Rough figures, taken from calculations and perturbed at random

1. monoclinic HfO2 (P21/c), Mg on Hf's site next to a vacancy of O: approximate HSE06 binding energy in the neutral charge state 6.84 eV
2. tetragonal SrTiO3 (I4/mcm), Al substituting for Ti directly beside one H atom in an interstitial position: approximate HSE06 (remark: sensitive to the host's soft mode; the perfect host can distort, which the reference lacks) energy gain upon Al_Ti(-1) + H_i(+1) → Al_Ti–H_i(0) 0.08 eV